# Machine-learning estimates for known or invented materials

| Formula | Symmetry | Case | Functional | Remark | Result |
|---|---|---|---|---|---|
| Ba (110)/PbF2 (111) | - | - | ML-r2SCAN+rVV10 | this method failed a lab check | work of separation 1.43 J/m² |
| NaTl3Se4 | P4/mcc, no. 124 | antisite selenium on the thallium sublattice (Se_Tl), Δμ at the growth limit of lowest defect ΔH_f | ML-r2SCAN with HSE06 band edges | further charges may be stable | formation energy with Fermi level in mid gap 0.86 eV |
| YVZr2Ir4 | R-3m, no. 166 | - | ML-r2SCAN | - | formation energy -0.79 eV per atom |
| MnCoIn5 | P4/mmm, no. 123 | - | ML-r2SCAN | - | phonon-limited resistivity at 300 K 19.1 μΩ cm |
| Ba0.5Sr0.5TiO3/K0.5Ag0.5NbO3 on PbSnO3(001) | - | - | an ML model of a dielectric-dependent hybrid + spin-orbit coupling | this method failed a lab check | electron barrier from the first layer into the second -0.41 eV |
| phosphorene monolayer/Y (0001) interface | - | - | ML-r2SCAN+rVV10 with HSE06 band edges | this method failed a lab check | electron barrier 0.70 eV |
| MgNb8In2O24 | C2/m, no. 12 | - | ML-HSE06, on the structure from r2SCAN+U | - | electronic permittivity 4.70 |
| In2CO2 | C2/m, no. 12 | - | ML-r2SCAN | - | bulk modulus 30.5 GPa |